Approximate values: calculated results with some random noise added.

As for substitutional gold paired with interstitial carbon in diamond cubic silicon (remark: Au_Si–C_i(+1) can rearrange into a lower defect; Au_Si–C_i can rearrange into a lower defect), the (0/+1) defect level below the bottom of the conduction band with approximate DFT-HSE06 comes out at about 1.0 eV.
System: the monoclinic Cu₂GeS₃(010)/monoclinic As₂Te₃(001) heterojunction; functional: approximate r2SCAN+rVV10 with HSE06 band edges; valence band offset ΔE_v (positive if lower in As₂Te₃): about -0.3 eV.
For reference, the approximate HSE06 with spin–orbit coupling valence band offset ΔE_v (positive if lower in Al₀.₆₈₇₅Ga₀.₃₁₂₅As) for Al0.5625Ga0.4375As/Al0.6875Ga0.3125As on GaAs(001) is 0.08 eV.
Here the ΔSBH for electrons for B for Ge in the film (site 11, with 6 Ti and 2 Si as neighbours) at a contact of amorphous Ti0.50(Si,Ge)0.50 on Si0.5Ge0.5, sample 10 is given by approximate HSE06 with spin–orbit coupling as -0.08 eV.
System: P63/mmc Mg3BN3(10-10) on P42/nmc HfO2(100); functional: approximate r2SCAN+rVV10 with HSE06 band edges; conduction band offset ΔE_c (positive if lower in HfO₂): about -1.5 eV.
Estimated binding energy E_b (neutral pair from neutral constituents, > 0 is attractive) for substitutional yttrium on the calcium site paired with interstitial hydrogen in fluorite calcium fluoride (approximate DFT-HSE06): 4.10 eV.
In approximate r2SCAN+rVV10 with HSE06 band edges, the valence band offset ΔE_v (positive if lower in Sn₂S₃) associated with Pnma MoO3(100) on Pnma Sn2S3(001) is about -2.78 eV.
We report the approximate DFT-r2SCAN upper bound for the barrier height of long-range 3-D migration for Niᵢ migration in monoclinic hafnium oxide (doubly positive) (remark: At the highest saddle the closed shell isn't the lowest electronic state; If the spin changes on the way, to 2 unpaired electrons, the barrier in r2SCAN could be as low as 3.27 eV; If the spin changes on the way, to 2 unpaired electrons, the barrier in HSE06 could be as low as 3.10 eV) as about 4.15 eV.
Our approximate DFT-HSE06 estimate of the metastable (+2/+3) defect level below the bottom of the conduction band for substitutional carbon on the oxygen site paired with substitutional silicon on the hafnium site in polar orthorhombic hafnium oxide (Pca2₁) is 2.77 eV.
